Estimates, from a fitted model

For each compound: ML-estimated formation energy [eV/atom]; ML-estimated hardness [GPa]; ML-estimated thermal conductivity [W/(m K)]; ML-estimated highest phonon frequency [wavenumbers]; ML-estimated atomic volume [Å³ per atom]
EuAl, -0.41 1.7 5.2 220 27.9
SnSe$_{2}$Cl$_{12}$, -0.63 0.68 0.80 420 28.9
AlH$_{4}$S$_{2}$ClO$_{8}$, -1.59 2.3 2.1 2700 11.63
intermetallic Ce₂MnW₃, -0.01 5.7 6.3 300 19.81
N$_{2}$H$_{8}$SeF$_{6}$ (#225), -1.04 0.69 1.1 2600 9.58
CsIF$_{4}$, -2.03 1.1 0.60 540 21.3
GaCaSbO$_{5}$, -2.36 6.7 4.6 830 12.60
Sm4Tc4H2S15, -1.25 3.6 1.4 850 20.0